Estimated by a model fitted to DFT

Calculations on the Cu–C complex (Cu_C–C_i) in cubic diamond (carbon) with ML-HSE (remark: shallow levels aren't counted) yield a (0/+) charge transition level below the CBM of 3.11 eV. With ML-estimated HSE, we obtain for the Na–F complex (Na_B–F_i) in cubic boron monoarsenide (space group F-43m, No. 216) (remark: shallow levels aren't counted) a (3−/2−) charge transition level below the CBM of 0.06 eV. With ML-estimated HSE, we obtain for the Li–Ta complex (Li_Hf–Ta_Hf) in monoclinic hafnium dioxide (space group P21/c, No. 14) (remark: shallow levels aren't counted) a (+/2+) charge transition level below the CBM of 5.23 eV. With ML-estimated HSE, we obtain for the La–P complex (La_Si–P_Si) in beta-trisilicon tetranitride (remark: shallow levels aren't counted) a (0/+) charge transition level below the CBM of 4.99 eV. Calculations on the N–Y complex (N_O–Y_Be) in wurtzite beryllia (space group P63mc, No. 186) with ML-estimated HSE (remark: shallow levels aren't counted) yield a (2+/3+) charge transition level below the CBM of 9.57 eV. Calculations on the Si–Si complex (Si_Al–Si_Al) in α-aluminium oxide with surrogate HSE (remark: shallow levels aren't counted) yield a (0/2+) charge transition level below the CBM of 1.82 eV. With ML-predicted HSE, we obtain for P on O's site next to Ti on In's site in bixbyite In2O3 (space group Ia-3) (remark: shallow levels aren't counted) a (2+/4+) charge transition level below the CBM of 1.17 eV. With ML-predicted HSE, we obtain for the Li–Cl complex (Li_Al–Cl_i) in aluminium nitride (AlN) (remark: shallow levels aren't counted) a (−/0) charge transition level below the CBM of 4.11 eV. With ML-estimated HSE, we obtain for the F–Ti complex (F_N–Ti_B) in c-boron nitride (remark: shallow levels aren't counted) a (3−/2−) charge transition level below the CBM of 0.08 eV. With ML-estimated HSE, we obtain for the Ga–Sn complex (Ga_Hf–Sn_Si) in hafnon (hafnium orthosilicate) (remark: shallow levels aren't counted) a (0/+) charge transition level below the CBM of 6.84 eV. Calculations on the Hf–C complex (Hf_Ge–C_i) in alpha-quartz germanium oxide with surrogate HSE (remark: shallow levels aren't counted) yield a (2−/0) charge transition level below the CBM of 0.61 eV. Calculations on B on Si's site next to In on Si's site in 4H-SiC (space group P63mc) with ML-HSE (remark: shallow levels aren't counted) yield a (2−/−) charge transition level below the CBM of 1.99 eV. Calculations on the Mg–P complex (Mg_Zr–P_O) in ordered Hf0.5Zr0.5O2 (space group Pc, No. 7) (an ordered alloy) with ML-HSE (remark: shallow levels aren't counted) yield a (−/+) charge transition level below the CBM of 2.49 eV. Calculations on the Te–Cu complex (Te_O–Cu_i) in monoclinic zirconium oxide with estimated HSE (remark: shallow levels aren't counted) yield a (2+/4+) charge transition level below the CBM of 3.73 eV.